Every entry in this file is a machine-learned estimate of what the listed functional would return, not a calculated or measured result. Some random noise has been added.

Applied to a monovacancy with one P and one Ge substituted in its first shell in silicon (remark: all defects neutral), estimated HSE06 gives the total vacancy-dopant binding energy as 2.2 eV.
The table lists the estimated r2SCAN segregation energy (best interface site versus semiconductor bulk, negative values favour pile-up) for one Se atom in place of a host Si atom at the interface of Si(110) with an overlayer of ZrB12 (remark: an idealized interface) as -1.24 eV.
For reference, the estimated r2SCAN film-substrate work of separation (including relaxation, with the impurity remaining on the surface where it is more stable) for Ni(001) on TiO2(110) (rutile structure) with 6.5 B atoms per square nanometre between them (remark: not checked against measurements) is about 1.38 J m-2.
Turning to the S_i defect in the interfacial region of NiGe (MnP type)/Si(100) (remark: an idealized interface), the estimated r2SCAN interfacial segregation energy amounts to about -2.83 eV.
When C at an interstitial site at the junction of Zr5Ge3 and Si(110) (remark: an idealized interface) is treated with estimated r2SCAN, the interfacial dopant segregation energy is -2.67 eV.
The estimated r2SCAN result for the segregation energy per atom (most stable interface position minus a position inside the semiconductor) of a single Se atom replacing Ge in the interfacial region of a-AlLaO3/Ge(100) (remark: an idealized interface; a learned potential made the glass) is -1.8 eV.
For reference, the estimated HSE06 complex binding energy (positive = bound) for neutral defects for the complex formed by Ge-site Sn and the Na interstitial in zinc-blende GeSi (No. 216, an ordered alloy) is about 0.2 eV.
The estimated r2SCAN result for the segregation energy (best interface site versus semiconductor bulk, negative values favour pile-up) of interstitial Pd at the Ge(100) face beneath a layer of Sc3Si5 (remark: an idealized interface) is about -1.9 eV.
Our estimated HSE06 estimate of the trapping energy (energy released when the neutral cluster binds one more neutral interstitial) for an extra Ni atom between lattice sites attached to a complex of one vacancy and four Te on adjoining lattice sites in diamond-cubic Ge (Fd-3m) is about 1.4 eV.
For the vacancy-centred CV cluster in Si-I with interstitial Na attached (remark: all defects neutral), the interstitial-to-cluster binding energy at the estimated HSE06 level of theory is 3.4 eV.
Density functional theory with estimated r2SCAN puts the solute segregation energy (energy with the dopant at its preferred interface site less that with it in the semiconductor) for the Mn_i defect at an interface site in the W/Si(111) stack (remark: an idealized interface) at about -2.5 eV.
The entry for the Ag$_{Zr}$–Cr$_{i}$ pair in monoclinic zirconia records the estimated HSE06 binding energy (energy released on pairing) for neutral pair from neutral constituents as 6.6 eV.
